Estimated by a model fitted to DFT

ML-predicted HSE run on HfO2 [P21/c], migration of the Re interstitial, monoclinic, singly positive finished: migration barrier = 3.34 eV